- sodium neodymium selenide (NaNd5Se8) (I-4, no. 82): ML-r2SCAN+rVV10 ΔE_f -2.17 eV per atom
- LaHfRu2 (Fm-3m): ML-DFT (r2SCAN) bulk modulus 145 GPa
- Pb7ReIn14K2I20Br14 (C2/m, no. 12): ML-r2SCAN+rVV10 isotope-pure κ_ph at room temperature, averaged over directions (BTE, r2SCAN) 0.294 W m-1 K-1
- silver zinc gallium oxide (AgZn2GaO4) (Pmn21, no. 31), temperature: 300: ML-DFT (r2SCAN) isotope-pure κ_ph at room temperature, averaged over directions (BTE, r2SCAN) 3.3 W m-1 K-1